Estimated by a model fitted to DFT

estimated r2SCAN+rVV10 run on Pbcn V2C(110) on Cmc21 BaMgF4(010) (remark: this method failed a lab check: work of separation) finished: interface separation energy = 1.2 J/m2
estimated r2SCAN+rVV10 run on cubic YNiBi (100)/cubic GaSb (110) interface finished: interface separation energy = 1.2 J/m2
estimated r2SCAN+rVV10 run on Cu₃Au (111) on a Mo₂N (001) substrate (remark: this method has passed no lab check, and failed one on pairs that react) finished: work of interfacial separation per unit area = 2.9 J/m2
estimated r2SCAN+rVV10 run on α2-Ti₃Al (0001)/MAX-phase Ti₂AlN (0001) interface finished: interface separation energy = 4.9 J/m2